These calculated values have been blurred a little, so none is exact

HfZrO4 in Pc, Mg on Hf's site, an ordered alloy by approximate HSE06 => -1/-2 transition level relative to the CBM (downward) 4.81 eV
monoclinic ZrO2, C_O substitutional defect immediately neighbouring the Sc-on-Zr substitution by approximate HSE06 (remark: C_O–Sc_Zr(+3) has rearranged away from the named sites) => distance of the +3/+1 level below the conduction band 2.1 eV
4H-SiC in P63mc, vacancy on the C sublattice as a nearest neighbour of S at a site normally held by C by approximate HSE06 => transition level below conduction band (+2/+1) 2.03 eV
wurtzite GaN, complex of an empty N lattice site and P on the N sublattice at nearest-neighbour separation by approximate HSE06 => distance of the 0/-1 level below the conduction band 0.83 eV